The numbers that follow are not calculations or measurements: all are machine-learned estimates of what the specified method would give. Some random noise has been added.

For the Au(111)/WB(112) boundary decorated with 4.3 fluorine atoms per square nanometre (remark: this method has passed no lab check, and failed one on pairs that react), we find the ML-estimated r2SCAN+rVV10 film-substrate work of separation (including relaxation, with the impurity remaining on the surface where it is more stable) to be 1.2 J/m^2.
Going by ML-estimated DFT (r2SCAN), the energy of segregation (dopant at the optimal interface site minus dopant in the semiconductor) for the niobium interstitial at the interface that Ge(100) forms with TaMoN (remark: an idealized interface) should be -3.56 eV.
Checked the ML-estimated DFT (r2SCAN) film-substrate work of separation (including relaxation, with the impurity remaining on the surface where it is more stable) for Na(110) on SnO(001) with nitrogen at a coverage of 1/3 ML trapped beneath the film (remark: not checked against measurements) and got 0.7 J/m^2.
At the ML-estimated r2SCAN+rVV10 level, the relaxed separation work for Pt(001) deposited over 4.5e14 atoms/cm² of oxygen on Sr-terminated SrHfO₃(101) (remark: this method failed a lab check: a work of adhesion's change between two substrates) is 1.35 J/m^2.
Within the ML-estimated hybrid DFT (HSE06) approximation, the binding energy (positive if they attract) (between neutral defects) for Te on O's site next to interstitial Fe in ceria (CeO2) (Fm-3m) takes the value 0.48 eV.
Method: ML-estimated DFT (r2SCAN); property: segregation energy per atom (most stable interface position minus a position inside the semiconductor); structure: copper at an interstitial site at the CoSi₂/Si(111) interface (remark: an idealized interface); value: -0.61 eV.
ML-estimated DFT (r2SCAN) predicts the interface segregation energy (referenced to the dopant inside the semiconductor, negative if the best interface site attracts it) for antimony on a host lattice site at an interface site in the Ni₃Ge/Si(111) stack (remark: an idealized interface) to be -0.3 eV.
The ML-estimated DFT (r2SCAN) result for the energy of segregation (dopant at the optimal interface site minus dopant in the semiconductor) of a substitutional tin atom in the interfacial region of GdSi (FeB type)/Ge(110) (remark: an idealized interface) is -0.28 eV.
ML-estimated r2SCAN+rVV10 | Mo-terminated Mo₂B(001) coated with Y(0001), with 5.4 chlorine atoms per square nanometre at the boundary (remark: this method has passed no lab check, and failed one on pairs that react) | work of separation (relaxed separated slabs minus the joined interface, per unit area, with the impurity on its preferred side) | 1.1 J/m^2
Going by ML-estimated hybrid DFT (HSE06), the binding energy (positive if they attract) (between neutral defects) for Co on In's site next to interstitial vanadium in CuAu-I ordered InGaAs2 (P-4m2, an ordered alloy) should be 1.6 eV.
Applied to the In(101)/Mo₂N(100) interface with boron at 6.0 atoms per nm² (remark: not checked against measurements), ML-estimated DFT (r2SCAN) gives the work of separation (relaxed, with the impurity staying on whichever surface gives the lower energy) as about 1.4 J/m^2.
The binding energy E_b for neutral pair from neutral constituents (energy cost of separating the pair) for Pt(Mo)-Ti(Mo) in molybdenite (MoS2) (P6_3/mmc), according to ML-estimated hybrid DFT (HSE06), is 0.4 eV.
In the case of Rh(001) on ScPO₄(100) with sulfur at 1.00 monolayer coverage where the two meet (remark: not checked against measurements), the separation energy per unit area (after relaxation, impurity kept on the side that minimizes the energy) from ML-estimated DFT (r2SCAN) is 0.1 J/m^2.
The ML-estimated DFT (r2SCAN) functional places the segregation energy (energy change on moving the dopant from inside the semiconductor to its most stable interface site) for tellurium substituting for Si at the interface of Si(100) with an overlayer of amorphous HfSiO₄ (remark: an idealized interface; a learned potential made the glass) at about -0.37 eV.
With the ML-estimated hybrid DFT (HSE06) functional, the binding energy of the complex for neutral defects (energy cost of separating the pair) for the hafnium–yttrium complex (Hf_Ge–Y_Ge) in zincblende Si0.5Ge0.5 (alloy in an ordered configuration) works out to 1.9 eV.
